Estimates for ideal, clean interfaces

cubic ZrRu (111) on top of orthorhombic Bi₂GeO₅ (100) by surrogate r2SCAN+rVV10 (remark: this method failed a lab check: work of separation) -> work of separation per unit area 2.93 J/m^2
orthorhombic ZrPtGe (001) on top of trigonal Ti₂O (0001) by surrogate r2SCAN+rVV10 -> work of separation per unit area 4.53 J/m^2
hexagonal LaZn₅ (10-10) on top of tetragonal ZrH₂ (101) by surrogate r2SCAN+rVV10 -> work of separation per unit area 1.93 J/m^2
P63/mmc InGaO3(10-12) on P42/mnm MnF2(110) by surrogate r2SCAN+rVV10 -> work of separation per unit area 1.32 J/m^2
tetragonal FeNi (001) on top of C15 YNi₂ (111) by surrogate r2SCAN+rVV10 -> work of separation per unit area 3.11 J/m^2
α-Pt₂Si (101) on top of cubic YZn (100) by surrogate r2SCAN+rVV10 -> work of separation per unit area 3.84 J/m^2
cubic ZnFe₂O₄ (100) on top of rhombohedral KYS₂ (10-14) by surrogate r2SCAN+rVV10 -> work of separation per unit area 1.28 J/m^2
P63/mmc MnAs(10-10) on Pna21 CdP2(100) by surrogate r2SCAN+rVV10 (remark: this method failed a lab check: work of separation) -> work of separation per unit area 0.69 J/m^2
Re(0001) on PtCoO2(01−12) (delafossite structure) by surrogate r2SCAN+rVV10 (remark: this method has passed no lab check, and failed one on pairs that react) -> interface separation energy 3.13 J/m^2
cubic Cu₃Au (111) on top of cubic MgAg (110) by surrogate r2SCAN+rVV10 -> work of separation per unit area 2.6 J/m^2
413 MAX phase AlTi₄N₃ (0001) on top of orthorhombic TlI (001) by surrogate r2SCAN+rVV10 (remark: this method failed a lab check: work of separation) -> work of separation per unit area 1.36 J/m^2
Pnma Sb2S3(101) on Fm-3m KH(100) by surrogate r2SCAN+rVV10 -> work of separation per unit area 0.38 J/m^2
tetragonal YSi₂ (001) on top of cubic Cu₃NbS₄ (100) by surrogate r2SCAN+rVV10 (remark: this method failed a lab check: work of separation) -> work of separation per unit area 1.08 J/m^2
Ni (001) on a Ti-terminated 211 MAX-structured Ti₂AlN (0001) substrate by surrogate r2SCAN+rVV10 (remark: this method has passed no lab check, and failed one on pairs that react) -> interface separation energy 5.88 J/m^2
cubic HoTl (111) on top of tetragonal MnGa (001) by surrogate r2SCAN+rVV10 -> work of separation per unit area 2.65 J/m^2
hexagonal AuSn (10-10) on top of oP₁₀-CrB₄ (100) by surrogate r2SCAN+rVV10 -> work of separation per unit area 2.87 J/m^2
cubic KCl (100) on top of tetragonal K₂PtCl₄ (001) by surrogate r2SCAN+rVV10 -> work of separation per unit area 0.21 J/m^2
CsCl-type PrCd (111) on top of hcp Lu (0001) by surrogate r2SCAN+rVV10 -> work of separation per unit area 2.04 J/m^2
cubic Ge (100) on top of tetragonal Sr₂ZnN₂ (110) by surrogate r2SCAN+rVV10 -> work of separation per unit area 1.3 J/m^2
trigonal PtSe₂ (0001) on top of tetragonal RbN₃ (100) by surrogate r2SCAN+rVV10 (remark: this method failed a lab check: work of separation) -> work of separation per unit area 0.26 J/m^2
trigonal Ta₂C (0001) on top of hexagonal Zr₅Ge₃ (0001) by surrogate r2SCAN+rVV10 -> work of separation per unit area 4.2 J/m^2
hexagonal TlInS₂ (10-12) on top of rock-salt LiH (100) by surrogate r2SCAN+rVV10 -> work of separation per unit area 0.35 J/m^2
Fd-3m YNi2(110) on Fm-3m Pd(100) by surrogate r2SCAN+rVV10 -> work of separation per unit area 4.37 J/m^2
R3m Sb2TeSe2(0001) on R-3 Ba2BiSbO6(0001) by surrogate r2SCAN+rVV10 -> work of separation per unit area 0.27 J/m^2